Approximate values from a learned model (not first-principles results):

CdS(000-1) covered by Sc3RuC4; ML-DFT-r2SCAN; interface energy: -1.68 J/m²
Fm-3m Ag(110) on Pn-3m Cu2O(111); ML-r²SCAN+rVV10 (remark: this method failed a lab check); work of separation: 1.65 J/m²
glassy Si0.43La0.25Ca0.18Zr0.14O1.695; ML-r²SCAN+rVV10 (remark: a learned potential made the glass); density: 4.12 g/cm³
Ba3Sr3Zr2Sn2O14 in Ama2; ML-r²SCAN, quasi-harmonic to first order; mean linear thermal expansion at 300 K by r2SCAN: 8.4 10⁻⁶/K
amorphous SiO2/HfO2 gate stack with 50% Al–50% Ge oxide dipole layer; ML-DFT-r2SCAN (remark: a learned potential made the glass; this method failed a lab check; the HfO2 is largely crystalline); threshold shift: 0.121 V
amorphous Fe54Co27B11Al8; ML-DFT-r2SCAN (remark: a learned potential made the glass; the modulus is about 15% above a fully relaxed glass's); Young's modulus: 157 GPa
Hf3Mo2N3 in I4/mmm, (103) surface; ML-r²SCAN+rVV10; work function: 3.51 eV
Na12TeI4O3 in Pnma; ML-r²SCAN+rVV10; shear modulus: 15.5 GPa